| Formula | Symmetry | Case | Functional | Remark | Result |
|---|---|---|---|---|---|
| HgSe$_{2}$Zn | P$\bar{4}$m2 | - | ML-r2SCAN+rVV10 | - | hole mass 0.56 m_e |
| Si channel with an amorphous ZrO$_{1.22}$N$_{0.52}$ dielectric | - | - | ML-r2SCAN with hybrid band edges | a learned potential made the glass; this method failed a lab check | electron barrier 0.61 eV |
| K12BiNb3O16 | P3 | at 300 K | ML-r²SCAN | - | isotopically pure lattice thermal conductivity 0.97 W/(m K) |
| GeO$_{6}$S$_{2}$ | P2$_{1}$/c | Mg dopant on a Ge site, in the growth regime where the defect forms most readily | ML-r2SCAN with HSE06 band edges | further charges may be stable | formation energy with Fermi level in mid gap 2.19 eV |
| Te6H18N4O7S2 | P-1 | - | ML-r2SCAN+rVV10 | - | mean electron mass 0.92 electron masses |
| Co2GaCu3 | P-31m | - | ML-r²SCAN | - | plasma frequency 5.46 eV |
| P$_{16}$S$_{17}$ | P1 | - | ML-r²SCAN | - | electronic permittivity by r2SCAN 4.58 |
| CaSi$_{2}$Zn$_{3}$ | C2/m | - | ML-r²SCAN | - | plasma frequency 3.26 eV |
| As$_{12}$CMg$_{8}$P$_{4}$Sb$_{7}$ | P1 | - | ML-r2SCANh | - | energy of formation -0.27 eV per atom |
| amorphous Hf$_{0.45}$Ta$_{0.29}$La$_{0.26}$O$_{2.015}$ | - | - | ML-r²SCAN | a learned potential made the glass | static dielectric constant 20.5 |
| interface of In$_{0.1875}$Al$_{0.125}$Ga$_{0.6875}$As$_{0.6875}$P$_{0.3125}$ with Al$_{0.75}$Ga$_{0.25}$As, (001) orientation, at the in-plane lattice constant of In$_{0.1875}$Al$_{0.8125}$As | - | - | ML-HSE06 with spin–orbit coupling | this method failed a lab check | hole barrier from the first layer into the second 0.24 eV |
| Cu3Re2O10 | P-1 | - | ML-r2SCAN+U and HSE06 | - | static permittivity 5.97 |